Surrogate-model predictions

ordered Hf₀.₅Zr₀.₅O₂ (space group Pc, No. 7), Y_Hf–Cuᵢ pair, ordered alloy | surrogate DFT-HSE06 | pairing energy (energy released on pairing) for Y_Hf (q = 0) + Cuᵢ (q = +2) ⇌ (Y_Hf-Cuᵢ) (q = +2): 0.5 eV
alpha-alumina (space group R3̄c, No. 167), Sn_Al–Alᵢ pair | ML-predicted DFT-HSE06 (remark: shallow levels aren't counted) | (4+/2+) transition level above the valence band: 3.54 eV
HfSiO4 (space group I41/amd), vanadium migration by the interstitial mechanism, zircon-type, charge +5 | surrogate DFT-r2SCAN | migration barrier: 1.19 eV
ceria (CeO₂), As_O–Mo_Ce pair | ML-estimated DFT-HSE06 | pairing energy (energy released on pairing) for As_O (q = +1) + Mo_Ce (q = +2) ⇌ (As_O-Mo_Ce) (q = +3): 0.91 eV
CuAu-I ordered In₀.₅Ga₀.₅As, O_As–Hᵢ pair, ordered alloy | ML-estimated DFT-HSE06 | pairing energy (energy released on pairing) for EF at the CBM: 0.88 eV
α-gallium nitride, P_Ga–Te_N pair | ML-estimated DFT-HSE06 | pairing energy (energy released on pairing) for P_Ga (q = +2) + Te_N (q = +1) ⇌ (P_Ga-Te_N) (q = +3): -0.87 eV
periclase (magnesium oxide), Nᵢ–Niᵢ pair | estimated DFT-HSE06 | pairing energy (energy released on pairing) for neutral pair from neutral constituents: 2.22 eV
alpha-quartz silica, C_Si–Li_Si pair | ML-estimated DFT-HSE06 (remark: shallow levels aren't counted) | (-/2-) double acceptor level below the conduction band: 4.04 eV
TaN (space group P-6m2), O migration by the vacancy mechanism, WC-type, on Ta's site, paired with a vacancy of Ta | ML-DFT-r2SCAN | migration barrier: 4.21 eV
monoclinic hafnium oxide, complex formed by substitutional silicon on the hafnium site and an interstitial vanadium atom | ML-DFT-HSE06 | pairing energy (energy released on pairing) for Si_Hf (q = -1) + vanadiumᵢ (q = 0) ⇌ (Si_Hf-vanadiumᵢ) (q = -1): 1.66 eV
beta-Ga2O3 (space group C2/m), Lu on Ga's site next to interstitial O | estimated DFT-HSE06 | pairing energy (energy released on pairing) for Lu_Ga (q = 0) + Oᵢ (q = +1) ⇌ (Lu_Ga-Oᵢ) (q = +1): 0.36 eV
rutile titanium dioxide (space group P4₂/mnm, No. 136), Mn_Ti–Na_Ti pair | ML-DFT-HSE06 | pairing energy (energy released on pairing) for Mn_Ti (q = 0) + Na_Ti (q = -1) ⇌ (Mn_Ti-Na_Ti) (q = -1): 0.33 eV